{"compound": "amorphous Si-Ge-O-N (cation ratio Si:Ge = 80:20, N/(N+O) = 0.12)", "method": "ML-r2SCAN with HSE06's shift", "remark": "a learned potential made the glass; this method failed a lab check", "estimated Eg (Tauc) [eV]": 5.23}
{"compound": "amorphous AlHfLaOx (Al:Hf:La = 79:17:4)", "method": "ML-r2SCAN with HSE06's shift", "remark": "a learned potential made the glass; this method failed a lab check", "estimated Eg (Tauc) [eV]": 6.07}
{"compound": "amorphous Ga0.6Zr0.4Ox", "method": "ML-r2SCAN with HSE06's shift", "remark": "a learned potential made the glass; this method failed a lab check", "estimated Eg (Tauc) [eV]": 4.73}
{"compound": "amorphous W0.45Ta0.33Ge0.17Ga0.05Ox", "method": "ML-r2SCAN with HSE06's shift", "remark": "a learned potential made the glass; this method failed a lab check", "estimated Eg (Tauc) [eV]": 4.21}
{"compound": "amorphous Al0.42Zr0.28Sr0.2P0.1Ox", "method": "ML-r2SCAN with HSE06's shift", "remark": "a learned potential made the glass; this method failed a lab check", "estimated Eg (Tauc) [eV]": 5.62}
{"compound": "amorphous Ga–Ge–Se (25 at.% Ga, 19 at.% Ge and 56 at.% Se)", "method": "ML-r2SCAN with HSE06's shift", "remark": "a learned potential made the glass; this method failed a lab check", "estimated Eg (Tauc) [eV]": 1.40}
{"compound": "amorphous Ta49Ti40La11 oxide", "method": "ML-r2SCAN with HSE06's shift", "remark": "a learned potential made the glass; this method failed a lab check", "estimated Eg (Tauc) [eV]": 4.31}
{"compound": "amorphous Al0.52Nb0.32Ti0.16Ox", "method": "ML-r2SCAN with HSE06's shift", "remark": "a learned potential made the glass; this method failed a lab check", "estimated Eg (Tauc) [eV]": 4.27}
{"compound": "amorphous Ga21Te47Se32", "method": "ML-r2SCAN with HSE06's shift", "remark": "a learned potential made the glass; this method failed a lab check", "estimated Eg (Tauc) [eV]": 0.75}
{"compound": "amorphous Ge52Al32Co16 oxide", "method": "ML-r2SCAN with HSE06's shift", "remark": "a learned potential made the glass; this method failed a lab check", "estimated Eg (Tauc) [eV]": 4.40}
{"compound": "amorphous As–Sb–Te–Se (35 at.% As, 26 at.% Sb, 16 at.% Te and 23 at.% Se)", "method": "ML-r2SCAN with HSE06's shift", "remark": "a learned potential made the glass; this method failed a lab check", "estimated Eg (Tauc) [eV]": 0.77}
{"compound": "amorphous Hf-La-O-N (cation ratio Hf:La = 83:17, N/(N+O) = 0.32)", "method": "ML-r2SCAN with HSE06's shift", "remark": "a learned potential made the glass; this method failed a lab check", "estimated Eg (Tauc) [eV]": 3.58}
{"compound": "amorphous B43Ge21Na19Mo17 oxide", "method": "ML-r2SCAN with HSE06's shift", "remark": "a learned potential made the glass; this method failed a lab check", "estimated Eg (Tauc) [eV]": 4.50}
{"compound": "amorphous Ga–Ge–Te (23 at.% Ga, 46 at.% Ge and 31 at.% Te)", "method": "ML-r2SCAN with HSE06's shift", "remark": "a learned potential made the glass; this method failed a lab check", "estimated Eg (Tauc) [eV]": 0.62}
{"compound": "amorphous Al89Ni11 oxynitride with 50% N", "method": "ML-r2SCAN with HSE06's shift", "remark": "a learned potential made the glass; this method failed a lab check", "estimated Eg (Tauc) [eV]": 3.71}
{"compound": "amorphous Si0.61Zr0.26P0.13Ox", "method": "ML-r2SCAN with HSE06's shift", "remark": "a learned potential made the glass; this method failed a lab check", "estimated Eg (Tauc) [eV]": 5.97}